Learned estimates of DFT results for possibly hypothetical materials (not first-principles results).

ML-r²SCAN+rVV10 run on monoclinic LiSr3Te4 [#6] finished: optical absorption per unit volume of a small spherical particle in water between 700 and 1350 nm = 9.9 μm²/μm³
ML-DFT (r2SCAN) run on tetragonal AlAu4Sr2Zn3 [#115] finished: optical absorption per unit volume of a small spherical particle in water between 700 and 1350 nm = 3.81 μm²/μm³
ML-DFT (r2SCAN) run on MgScGe8Ru10 [P-4m2] finished: optical absorption per unit volume of a small spherical particle in water between 700 and 1350 nm = 7.83 μm²/μm³
ML-DFT (r2SCAN) run on cubic Al4Co4Fe3MnNb4 [#216] finished: optical absorption per unit volume of a small spherical particle in water between 700 and 1350 nm = 2.83 μm²/μm³
ML-DFT (r2SCAN) run on Zr2NiAs [Amm2] finished: optical absorption per unit volume of a small spherical particle in water between 700 and 1350 nm = 5.98 μm²/μm³
ML-DFT (r2SCAN) run on MgIr3Ga8 [P2/m] finished: optical absorption per unit volume of a small spherical particle in water between 700 and 1350 nm = 6.40 μm²/μm³
ML-DFT (r2SCAN) run on hexagonal Cr2NZn [#194] finished: optical absorption per unit volume of a small spherical particle in water between 700 and 1350 nm = 4.05 μm²/μm³
ML-DFT (r2SCAN) run on rhombohedral AlPd3Ti2Zn [#166] finished: optical absorption per unit volume of a small spherical particle in water between 700 and 1350 nm = 5.43 μm²/μm³
ML-DFT (r2SCAN) run on ScPd3 [P63/mmc] finished: optical absorption per unit volume of a small spherical particle in water between 700 and 1350 nm = 5.54 μm²/μm³
ML-DFT (r2SCAN) run on hexagonal platinum monosulfide [#194] finished: optical absorption per unit volume of a small spherical particle in water between 700 and 1350 nm = 5.75 μm²/μm³
ML-DFT (r2SCAN) run on cubic LaPd4Sc [#216] finished: optical absorption per unit volume of a small spherical particle in water between 700 and 1350 nm = 4.36 μm²/μm³
ML-DFT (r2SCAN) run on BaIr2GaAl [I4mm] finished: optical absorption per unit volume of a small spherical particle in water between 700 and 1350 nm = 5.13 μm²/μm³
ML-DFT (r2SCAN) run on orthorhombic In4RhSc2Se [#38] finished: optical absorption per unit volume of a small spherical particle in water between 700 and 1350 nm = 5.24 μm²/μm³
ML-DFT (r2SCAN) run on rhombohedral CoPt3V3W9 [#160] finished: optical absorption per unit volume of a small spherical particle in water between 700 and 1350 nm = 3.15 μm²/μm³
ML-DFT (r2SCAN) run on CaMgAl3 [I-4] finished: optical absorption per unit volume of a small spherical particle in water between 700 and 1350 nm = 4.01 μm²/μm³
ML-DFT (r2SCAN) run on Hf3Zr20Pd2S3O2 [C2/m] finished: optical absorption per unit volume of a small spherical particle in water between 700 and 1350 nm = 4.60 μm²/μm³